In place of calculations or measurements, all entries below give a machine-learned model's estimate of what the named method would yield. Some random noise has been added.

Density functional theory with surrogate HSE06 puts the pair binding energy (energy of the isolated neutral defects minus that of the neutral pair) for the product of the Mo interstitial falling into a vacancy left by a missing Ge atom in germanium at 2.58 eV.
The table lists the surrogate HSE06 pair binding energy (neutral charge states, negative if unbound) for the nearest-neighbour configuration of a single Bi atom replacing Si and one Se atom in place of a host Si atom in SiGe as about 0.23 eV.
The surrogate HSE06 neutral-pair binding energy for Ta at an interstitial site and the Ba-on-Ge substitution side by side in germanium is 2.49 eV.
The value we adopt for the surrogate HSE06 total binding energy (neutral cluster relative to all its separate neutral parts, positive if bound) of the vacancy-centred SnInV cluster in silicon is about 2.6 eV.
We consider the Cr interstitial attached to a dopant-vacancy complex of composition Bi4V in germanium (remark: all defects neutral), for which the surrogate HSE06 stepwise interstitial binding energy is 1.15 eV.
For Li on a host lattice site and the Fe_i defect in adjacent positions in the Si (Fd-3m) lattice, we find the surrogate HSE06 pair binding strength (energy by which the neutral pair lies below its separate neutral constituents) to be about 2.27 eV.
Density functional theory with surrogate HSE06 puts the binding energy (drop in energy from two distant neutral defects to one neutral pair) for the Zn_Si substitutional defect directly beside substitutional O in silicon at about 2.5 eV.
Entry for a defect pair in silicon with Sc at an interstitial site next to a single Pt interstitial: surrogate HSE06 binding energy (energy released when two neutral defects form a neutral pair) = 1.3 eV.
Surrogate HSE06 defect-defect binding energy for a substitutional Al atom adjacent to Al occupying one Ge site in germanium (remark: all defects neutral): -0.20 eV.
We consider a vacant site bordered by three S and one Al in substitutional positions in germanium, for which the surrogate HSE06 overall cluster binding energy (all species neutral, positive when more stable than the fully separated parts) is 6.4 eV.
The pair binding strength (energy by which the neutral pair lies below its separate neutral constituents) that surrogate HSE06 assigns to the first-neighbour pair formed by the Nb-on-Ge substitution and P on a host lattice site in germanium is 1.7 eV.
For an extra O atom between lattice sites and Hf on the Si sublattice on neighbouring sites in Si (Fd-3m), we find the surrogate HSE06 pair stabilization energy (energy saved by combining two neutral defects into a neutral complex) to be 1.6 eV.
Q: What is the surrogate HSE06 pair binding energy (neutral charge states, negative if unbound) for the nearest-neighbour pair of a single Br atom replacing Ge and Ba at a site normally held by Si in SiGe (F-43m)? A: 3.6 eV.
In the case of a single Nb interstitial and Ta on the Ge sublattice on neighbouring sites in SiGe (F-43m), the neutral-pair binding energy from surrogate HSE06 is 1.5 eV.
